Surrogate-model predictions

* P42/mnm GeO2(100) on I4/mmm Bi2O2Te(101): ML-r²SCAN+rVV10 work of interfacial separation 0.5 J/m2
* cubic TaIr3(111) grown on cubic Fe(100): ML-r²SCAN+rVV10 work of interfacial separation 4.5 J/m2
* Cu(111) on MgF2(101) (rutile structure): ML-r²SCAN+rVV10 (remark: this method failed a lab check: a work of adhesion's change between two substrates) work of separation (WoS) 0.5 J/m2
* cubic LaMg(110) grown on tetragonal CuInSe2(110): ML-r²SCAN+rVV10 (remark: this method failed a lab check: work of separation) work of interfacial separation 2 J/m2
* fcc Rh(100) grown on tetragonal Sr4P2O(101): ML-r²SCAN+rVV10 (remark: this method failed a lab check: work of separation) work of interfacial separation 2.5 J/m2
* Pm-3m PrHg(110) on Pm-3m CoGa(110): ML-r²SCAN+rVV10 work of interfacial separation 2.6 J/m2
* hexagonal Zr(10-10) grown on α-MoGe2(001): ML-r²SCAN+rVV10 work of interfacial separation 4 J/m2
* hexagonal La(0001) grown on rhombohedral BaTiF6(11-20): ML-r²SCAN+rVV10 (remark: this method failed a lab check: work of separation) work of interfacial separation 1.2 J/m2
* P42/nmc Nb4O5(100) on Pm-3m RuAl(110): ML-r²SCAN+rVV10 work of interfacial separation 3.7 J/m2
* monoclinic CuAl(11-2) grown on orthorhombic V2B3(010): ML-r²SCAN+rVV10 work of interfacial separation 3.9 J/m2
* monoclinic CuAl(10-1) grown on cubic Yb(110): ML-r²SCAN+rVV10 work of interfacial separation 2.3 J/m2
* orthorhombic ZrGe2(010) grown on tetragonal Sr3Ti2O7(001): ML-r²SCAN+rVV10 (remark: this method failed a lab check: work of separation) work of interfacial separation 2.4 J/m2
* A15 Nb3Au(100) grown on pyrochlore Bi2Ru2O7(111): ML-r²SCAN+rVV10 work of interfacial separation 4.2 J/m2
* hexagonal TaSi2(0001) grown on cubic GaAs(111)A: ML-r²SCAN+rVV10 (remark: this method failed a lab check: work of separation) work of interfacial separation 1.6 J/m2
* orthorhombic TiGe2(010) grown on orthorhombic P(010): ML-r²SCAN+rVV10 (remark: this method failed a lab check: work of separation) work of interfacial separation 0.6 J/m2
* Fd-3m HfMo2(110) on I4/m Nb5Te4(110): ML-r²SCAN+rVV10 work of interfacial separation 2.4 J/m2
* cubic AgBr(111) grown on rhombohedral NiBr2(0001): ML-r²SCAN+rVV10 work of interfacial separation 0.3 J/m2
* tetragonal V8N(100) grown on monoclinic Al2O3(100): ML-r²SCAN+rVV10 (remark: this method failed a lab check: work of separation) work of interfacial separation 1.5 J/m2
* rhombohedral Ba3Nb2O8(0001) grown on hexagonal Si3N4(10-10): ML-r²SCAN+rVV10 work of interfacial separation 1.8 J/m2
* cubic CoSi2(111) grown on hexagonal perovskite Ba5Ta4O15(0001): ML-r²SCAN+rVV10 (remark: this method failed a lab check: work of separation) work of interfacial separation 0.6 J/m2
* R-3 Mo3Te4(10-11) on P21/m TaSe3(001): ML-r²SCAN+rVV10 work of interfacial separation 0.4 J/m2
* cubic HfN(100) grown on cubic LaSb(100): ML-r²SCAN+rVV10 work of interfacial separation 1.4 J/m2
* cubic NaCl(100) grown on rhombohedral BiI3(01-12): ML-r²SCAN+rVV10 work of interfacial separation 0.2 J/m2
* Pm-3m LuPd(111) on Aea2 Si2CN4(100): ML-r²SCAN+rVV10 (remark: this method failed a lab check: work of separation) work of interfacial separation 1.9 J/m2